ML-HSE06 + SOC predicts that Al$_{0.75}$Ga$_{0.25}$As$_{0.375}$P$_{0.625}$/Mg$_{0.875}$Hg$_{0.125}$S, pseudomorphic on Ge(110) (remark: this method failed a lab check) has a conduction band offset E$_c$(second layer) − E$_c$(first layer) of -0.23 eV.
ML-HSE06 + SOC predicts that Ge$_{0.875}$Si$_{0.125}$/Si$_{0.6875}$Ge$_{0.28125}$Sn$_{0.03125}$, pseudomorphic on GaAs(001) (remark: this method failed a lab check) has a conduction band offset E$_c$(second layer) − E$_c$(first layer) of -0.44 eV.
ML-HSE06 + SOC predicts that Cd$_{0.9375}$Hg$_{0.0625}$S/In$_{0.75}$Al$_{0.25}$As$_{0.25}$P$_{0.75}$, pseudomorphic on InP(001) (remark: this method failed a lab check) has a conduction band offset E$_c$(second layer) − E$_c$(first layer) of 0.51 eV.
ML-HSE06 + SOC gives Al$_{0.1875}$Ga$_{0.8125}$As$_{0.625}$P$_{0.375}$/Ga$_{0.8125}$Al$_{0.1875}$P, pseudomorphic on GaP(110) (remark: this method failed a lab check) a conduction band offset E$_c$(second layer) − E$_c$(first layer) of 0.13 eV.